Estimated by a model fitted to DFT

{"compound": "P2/c ScTaO4(010) on P42/mnm MgSb2O6(101)", "method": "ML-r2SCAN+rVV10", "ideal work of separation (W_sep) [J m-2]": 1.31}
{"compound": "Ni3Ge(110) (Pm-3m) on top of ScS(100) (Fm-3m)", "method": "ML-r2SCAN+rVV10", "ideal work of separation (W_sep) [J m-2]": 2.57}
{"compound": "Fm-3m Mg2Sn(111) on Fm-3m LiI(111)", "method": "ML-r2SCAN+rVV10", "ideal work of separation (W_sep) [J m-2]": 0.46}
{"compound": "Ir(110) (Fm-3m) on top of MgAl2Se4(0001) (R-3m)", "method": "ML-r2SCAN+rVV10", "remark": "this method failed a lab check: work of separation", "ideal work of separation (W_sep) [J m-2]": 1.14}
{"compound": "Sr3SiO(100) (Pnma) on top of Pb3O4(100) (Pbam)", "method": "ML-r2SCAN+rVV10", "ideal work of separation (W_sep) [J m-2]": 1.64}
{"compound": "Sr(001)–LaB6(111) interface", "method": "ML-r2SCAN+rVV10", "remark": "this method has passed no lab check, and failed one on pairs that react", "separation work [J m-2]": 1.28}
{"compound": "Th(110) (Fm-3m) on top of SnO(001) (P4/nmm)", "method": "ML-r2SCAN+rVV10", "remark": "this method failed a lab check: work of separation", "ideal work of separation (W_sep) [J m-2]": 1}
{"compound": "P-6m2 ZrTe(10-11) on P2/c Lu2WO6(001)", "method": "ML-r2SCAN+rVV10", "remark": "this method failed a lab check: work of separation", "ideal work of separation (W_sep) [J m-2]": 2.23}
{"compound": "Fm-3m YP(100) on C2/c NdB3O6(10-1)", "method": "ML-r2SCAN+rVV10", "remark": "this method failed a lab check: work of separation", "ideal work of separation (W_sep) [J m-2]": 0.69}
{"compound": "Ti(0001) (P63/mmc) on top of MnPt(001) (P4/mmm)", "method": "ML-r2SCAN+rVV10", "ideal work of separation (W_sep) [J m-2]": 4.62}
{"compound": "Nb5Se4(100) (I4/m) on top of TiW(100) (Fd-3m) [bcc (100)]", "method": "ML-r2SCAN+rVV10", "ideal work of separation (W_sep) [J m-2]": 2.22}
{"compound": "TiSi(110) (Pnma) on top of Bi12GeO20(110) (I23)", "method": "ML-r2SCAN+rVV10", "remark": "this method failed a lab check: work of separation", "ideal work of separation (W_sep) [J m-2]": 1.89}